Estimates, from a fitted model

# ML-estimated fundamental gap [eV]
AlFe(BiO₃)₂ = 2.38
TmAgO₄ = 1.77
BaRu₁.₉W₀.₁O₆ = 0.43
Sn2Cd2Sb3As [C2] = 0.08
LiTl₃Mo₂S₈ = 1.82
BiFe₀.₈₇Cd₀.₁₃O₃ = 2.15
K6SeBr4 = 3.75
cubic Sr₀.₆Ca₂.₄N₀.₉₂O₀.₀₆Sb [Pm3̄m] = 1.26
Na₂Zn₃Te₄ = 2.22
Ca₃SiTe₄ = 1.93
RbSnSb = 0.50
Na₂Cu₂S₃ = 1.05
Tl0.98Yb0.02CrO3 = 1.39
Cs₂LiFe₂Cl₈ = 2.42
CaS₀.₉₅O₀.₀₅ = 4.52
ZrSe₀.₇₅S₂.₂₅ = 1.71
Mn0.9Mg0.1Pt9O20 = 1.28
Zr₀.₉Ti₀.₁S₃ = 1.81
Sb₂Te₀.₂₁O₂.₇₉ = 2.56
tetragonal NaPb₂Br₅ [I4/mcm] = 3.44
MnTlPS4 = 2.54
RbSm0.99La0.01S2 = 3.63
Mo₃Cl₇ = 2.87
Na3PTeSe3 = 2.10
IrB₃As₃ = 1.24
Ir3P0.4C7.6O8 = 2.92
Bi2.97B0.03SbO7 = 2.87
Ba₂AlCuSe₄ = 2.40
Ga₀.₄₁Cu₀.₅₅Ge₀.₅₉S₂ = 2.36
C₁₄H₉Cl = 2.43
Eu0.4Ca0.6HgGeSe4 = 1.94
Fe₂W₃O₈ = 1.10